ML-r2SCAN+rVV10 predicts that glassy 73.7ZrO2-25.3TiO2-1La2O3 (mol%) (remark: a learned potential made the glass) has a Young's modulus (Y) of 135 GPa.
ML-r2SCAN+rVV10 with HSE06 band edges predicts that monolayer PbI2 on W(110) (remark: this method failed a lab check) has a Φ_Bn of 1.1 eV.
ML-r2SCAN predicts that LiAlMo2O8 [C2/c, monoclinic] has a static dielectric constant ε_0 of 8.
ML-r2SCANh predicts that K2Co3Se4 [Fmmm, orthorhombic] has a static dielectric constant ε_0 of 10.
ML-r2SCAN and r2SCAN+rVV10 gives Mg2ZrIn2Ag2Se8 [P21/c, monoclinic] a clamped-ion dielectric permittivity ε(∞) of 7.9.
ML-r2SCAN+rVV10 gives amorphous C33H42Pb25 at 2.321 g/cm³ (remark: a learned potential made the glass) a ΔE_f of 0.0 eV per atom.
ML-r2SCAN on a learned potential's paths gives oxygen vacancy diffusion in SrFeO2 [Cmcm, orthorhombic] (ion charge: -2, path: the easiest) a migration energy barrier of 1.0 eV.
ML-HSE06 with spin-orbit coupling gives Zn2Ga2Te5 [C2, monoclinic] a predicted E_gap of 1.6 eV.
ML-r2SCAN+rVV10 gives Cs2AgSbBr6 [Fm-3m] a hole eff. mass of 0.4 m_e.
ML-HSE06 predicts that the (101) surface of Sb2SiS6 [P-4] (from the bulk band edges) has a VBM depth below vacuum of 6.3 eV.
ML-r2SCAN+U predicts that Ca2Eu3Cu2Mn2O12 [I4/mmm] has a heat of formation of -2.5 eV per atom.
ML-r2SCAN gives NiAs-type TiS (remark: without LO-TO splitting) a highest Γ-point phonon frequency of 370 cm^-1.
ML-r2SCAN gives CaHf7O15 [P212121, orthorhombic] a clamped-ion dielectric permittivity ε(∞) of 4.4.
ML-r2SCAN+rVV10 gives P21/c Bi2O3(010) on Cmc21 BaMgF4(010) (remark: this method failed a lab check) an interface separation energy of 0.4 J/m².
an ML model of the study of adsorption in HSE06 (starting from r2SCAN's structures) predicts that a Pd2SiB(1 0 0) slab [Pmn21, orthorhombic] has a H adsorption energy (HSE06) of -0.6 eV.
ML-r2SCAN gives amorphous Si58Sc32Ta10 oxynitride with 27% N (remark: a learned potential made the glass) a formation energy E_f of -2.6 eV per atom.
ML-HSE06 gives the (11-20) surface of Zn3NiO4 [P63mc] (from the bulk band edges) a VBM depth below vacuum of 6.5 eV.
ML-r2SCAN predicts that TiNiSbTeAs [Immm] has a plasma frequency of 1.9 eV.
ML-r2SCAN predicts that a MgZnSbHPt4(0001) slab [P-3m1, trigonal] has a surface energy per unit area of 0.5 J/m².
ML-r2SCAN predicts that Ag10Ge4O13 [P-1, triclinic] has an average electron effective mass of 0.4 m_e.
ML-r2SCAN+D3 predicts that amorphous Ge20Se10Te70 (remark: a learned potential made the glass) has a formation energy E_f of 0.1 eV per atom.
ML-r2SCAN gives SrMg2Ga4 [Immm, orthorhombic] a ρ(300 K) of 23 μΩ cm.
ML-r2SCAN predicts that Y10In4C3 [Pm-3m, cubic] has a predicted E_gap of 0.0 eV.
ML-r2SCAN gives MgRh2Ga [Fm-3m, cubic] a bulk modulus K of 173 GPa.